# A fitted model's guesses

[ML-r²SCAN with hybrid band edges] amorphous Ti0.6Ga0.4O1.8 on SiGe (remark: a learned potential made the glass; this method failed a lab check): electron barrier = 0.70 eV
[ML-r²SCAN+rVV10] pyrite-type PdSb2(111) on a monoclinic LuNbO4(110) substrate (remark: this method failed a lab check): work of separation = 0.90 J/m²
[ML-r2SCAN meta-GGA] amorphous HfO2-ZnO-Ga2O3-Al2O3 (molar ratio 48:37.7:8:6.3) (remark: a learned potential made the glass): static dielectric constant = 15.3
[ML-r²SCAN+rVV10] Ir(111) on CaWO4(001) (scheelite structure) (remark: this method failed a lab check): work of separation = 0.69 J/m²
[ML-r²SCAN+rVV10] P212121 BaSiO3(001) on F-43m AlSb(100) (remark: this method failed a lab check): work of separation = 0.88 J/m²
[ML-r²SCAN+rVV10] Cr(110) on HfGeO4(001) (scheelite structure) (remark: this method failed a lab check): work of separation = 2.31 J/m²
[ML-r²SCAN with hybrid band edges] ML MoTe2–amorphous Ba0.7Si0.3O1.3 interface (remark: a learned potential made the glass; this method failed a lab check): electron barrier = 2.99 eV
[ML-r²SCAN+rVV10] V(110) on HfC(001) (rock salt structure) (remark: this method failed a lab check): work of separation = 3.60 J/m²
[ML-r²SCAN+D4] SrGd3AlFeTeS10 [P21/c]: energy of formation = -1.61 eV per atom
[ML-r2SCAN meta-GGA] Ti5MoAl2 [Amm2]: bulk modulus = 130 GPa
[ML-r2SCAN meta-GGA] TlAl5S7 [P21/m]: hole mass = 1.41 m_e
[ML-G0W0 with spin-orbit coupling] BaTaSbS6 [P312]: estimated band gap = 1.50 eV
[ML-r2SCAN meta-GGA] weberite-type Tb3NbO7: mean electron mass = 1.63 electron masses
[ML-r²SCAN+rVV10] Rb2PtBr4 [P4/mmm] (remark: without LO-TO splitting): top optical phonon = 229 cm⁻¹
[ML-r²SCAN+rVV10] Cd3SeTe2 (20-1) [Cm]: surface energy = 0.40 J/m²
[ML-HSE06 hybrid DFT] Cu(OsO3)(OH) [P-43m]: estimated band gap = 1.45 eV